Task: estimate the ML-r2SCAN+rVV10 result for monoclinic K2Ag2SrCl6 (C2/m).
Answer: hole mass 2.96 m_e